At the ML-r2SCAN+D3 level, a-Ge–Si–As–Se (17 at.% Ge, 10 at.% Si, 14 at.% As and 59 at.% Se) (remark: a learned potential made the glass) shows a formation energy of -0.2 eV/atom.
According to ML-r2SCAN+rVV10, Ag(001) on top of Li₂O(111) (remark: this method failed a lab check) has a work of separation of 0.6 J/m².
According to ML-r2SCAN, Al2ZrN3 [F-43m] has a formation energy of -1.3 eV per atom.
According to ML-r2SCANh, Sr₂InNbO₆ [Fm-3m] (remark: without LO-TO splitting) has a highest zone-center phonon of 860 cm⁻¹.
At the ML-r2SCAN level, the (11-21) surface of Mg3Ru2Zn3 [P-62m] shows a surface energy of 1.2 J/m².
According to an ML model of the study of adsorption in HSE06+D4 (starting from r2SCAN's structures), the (103) surface of Ag2TcF4Cl2 [I4/mmm] has an adsorption energy of OH by HSE06+D4 of 1.1 eV.
According to ML-r2SCAN+rVV10, a-As–Sb–S (41 at.% As, 21 at.% Sb and 38 at.% S) (remark: a learned potential made the glass) has a density of 4.2 g/cm³.
According to ML-HSE06, a zinc antisite on the sulfur site in MgZn₇S₈ [F-43m] (remark: further charges may be stable) has a transition level above valence band (0/-1) of 3.0 eV.